Calculated results with some random noise added

Compound	Symmetry	System	Theory	Remark	Result
wurtzite GaN	-	Li-on-Ga substitution paired with one Mn atom in place of a host Ga atom at nearest-neighbour distance	approximate HSE06	-	ε(+1/0) referenced to the valence band edge 0.83 eV
diamond cubic Si	-	Te_Si-C_i pair	approximate HSE06	the host may rearrange around Te_Si–C_i(+1); the host may rearrange around Te_Si–C_i(0)	ε(+1/0) above the valence band maximum 0.9 eV
α-Al2O3	R-3c	1NN complex of the Al monovacancy with the Ga-on-Al substitution	approximate HSE06	Ga_Al–v_Al can rearrange into a lower defect	location of ε(0/-1) above the valence band edge 1.27 eV